Learned estimates of DFT results for possibly hypothetical materials.

ML-r2SCAN+rVV10 with HSE06 band edges run on BaS3 (001) [P-42_1m]/Si (100) [Fd-3m] interface, coincidence cell 3 finished: hole barrier from BaS3 into Si = -0.8 eV
ML-r2SCAN+rVV10 with HSE06 band edges run on Ir (001) in contact with BaF2 (111) finished: φ_Bn = 4.2 eV
ML-r2SCAN+D3 run on amorphous Ge20Te12S68 (remark: a learned potential made the glass) finished: predicted E_g excluding tail states = 2.0 eV
ML-r2SCAN run on tetragonal F2SeZr in I4/mmm finished: shear modulus μ = 53 GPa
ML-r2SCAN run on W2Ru3Ga in P4/mmm finished: intraband plasma frequency = 5.6 eV
ML-r2SCAN run on NdMnSbO in P4/nmm finished: m_h = 0.5 mₑ
ML-r2SCAN run on wurtzite-derived Mg2N3P, N/P site exchange, charge: 0 finished: formation energy of a close antisite pair = 9.6 eV
ML-DD-RSH-CAM run on tetragonal AsInS4 in I-4, molybdenum dopant on an arsenic site (remark: further charges may be stable) finished: (+/0) CTL above the VBM = 1.4 eV
ML-r2SCAN+rVV10 run on melt-quenched amorphous Y0.71O0.11H0.18 (mass density 2.196 g cm⁻³) (remark: a learned potential made the glass) finished: Young's modulus of elasticity = 56 GPa
ML-HSE06 + spin-orbit coupling run on InxGa1−xAs (x = 0.125)/AlxGa1−xAs (x = 0.75), pseudomorphic on GaP(001) (remark: this method failed a lab check) finished: electron barrier from In0.125Ga0.875As into Al0.75Ga0.25As = -0.1 eV
ML-HSE06 run on orthorhombic Co7Ir12PtRh12 in Cmme finished: predicted E_g = 0.0 eV
ML-r2SCAN run on monoclinic AuGaO5Si(112) surface in P2_1/c finished: surface energy = 1.0 J/m^2
ML-HSE06 run on rhombohedral GeNiO3 in R-3, nitrogen dopant on an oxygen site (remark: further charges may be stable) finished: (0/−) CTL above the VBM = 2.3 eV
ML-r2SCAN run on LiTi2(PS4)3 in R-3c finished: shear modulus μ = 13 GPa
an ML model of a dielectric-dependent hybrid + spin-orbit coupling run on β-Al0.75In0.5Ga0.75O3/β-Al1.25In0.25Ga0.5O3, pseudomorphic on β-Al0.5In0.25Ga1.25O3(010) (remark: this method failed a lab check) finished: electron barrier from β-Al0.75In0.5Ga0.75O3 into β-Al1.25In0.25Ga0.5O3 = 0.8 eV
ML-r2SCAN run on La4IrSi3 in Pmm2 finished: intraband plasma frequency = 2.4 eV